ML-r2SCAN+U predicts that In2ZrBr6 [P-3m1] (remark: without LO-TO splitting) has an ω_max(Γ) of 239 cm^-1.

ML-HSE06+SOC predicts that GaP0.375Sb0.625/Al0.875Ga0.125As0.25Sb0.75 on AlP(001) (remark: this method failed a lab check) has a ΔE_v (GaP0.375Sb0.625 relative to Al0.875Ga0.125As0.25Sb0.75) of 0.2 eV.